Estimates from a network trained on simulations for real and hypothetical materials.

Crystal & Space group & Case & Theory & Remark & Result \\
\hline
thallium cesium oxide Tl6CsO4 & P6_3mc & - & ML-r²SCAN+rVV10 & - & Drude plasma energy ħΩ_p 1.48 eV \\
Ge & Fm-3m & dilute Hf solute & ML-DFT-r2SCAN & - & heat of solution with respect to the pure elemental solute 0.58 eV \\
Ta5Mo4Rh & P4/mmm & - & ML-DFT-r2SCAN & - & shear modulus μ 80 GPa \\
amorphous Sb24Se31S45 (at.%) & - & - & ML-DFT-r2SCAN & a learned potential made the glass & static dielectric constant ε0 15.3 \\
a-SiO2/a-HfO2 interface with Ba–Pa oxide interlayer (cation ratio 50:50) & - & - & ML-DFT-r2SCAN & a learned potential made the glass; this method failed a lab check; the HfO2 is largely crystalline & change in threshold voltage -0.688 V \\
Hg0.375Cd0.125Mg0.5Te/Cd0.75Mg0.25Te on Zn0.125Cd0.875Te(001) & - & - & ML-HSE06+SOC & this method failed a lab check & conduction-band edge of Cd0.75Mg0.25Te above that of Hg0.375Cd0.125Mg0.5Te 0.28 eV \\
interface between amorphous Ge2Ga2O7 and ML MoTe2 & - & - & ML-r²SCAN with hybrid band edges & a learned potential made the glass; this method failed a lab check & conduction band offset (CBO, barrier for electrons) -0.36 eV \\
LaBeAl9B4O22 & P21/c & - & ML-DFT-HSE06 & without LO-TO splitting & maximum zone-center phonon frequency (no LO-TO splitting) 1254 cm-1 \\
RbCaAg2I3Cl2 & P-1 & - & ML-r²SCAN and r²SCAN+rVV10 & - & static k value 7.3 \\
Pnma CaH2(001) on P42/mnm TiO2(100) & - & - & ML-r²SCAN+rVV10 with HSE06 band edges & - & valence-band edge of CaH2 above that of TiO2 1.34 eV \\
Ge0.4375Si0.5625/Si0.125Ge0.84375Sn0.03125 interface on Si0.25Ge0.75(001) & - & - & ML-HSE06+SOC & this method failed a lab check & valence-band edge of Si0.5625Ge0.4375 above that of Si0.125Ge0.84375Sn0.03125 -0.39 eV \\
cobalt germanide Co2Ge & Fmmm & (113) slab & ML-DFT-r2SCAN & - & work function 4.66 eV \\
SrMg2As2(10-11) on a MoGe2(100) substrate & - & - & ML-r²SCAN+rVV10 & this method failed a lab check & separation work 1.13 J m-2 \\
barium silver palladium fluoride BaAg2PdF8 & P2/m & - & ML-DFT-HSE06 & - & ε_inf 3.45 \\
rubidium manganese hydride Rb3MnH6 & Fm-3m & (331) slab & ML-DFT-r2SCAN & - & surface energy σ 0.22 J m-2 \\
Sc2NP & P63/mmc & - & ML-DFT-r2SCAN & - & E_f -1.77 eV atom⁻¹ \\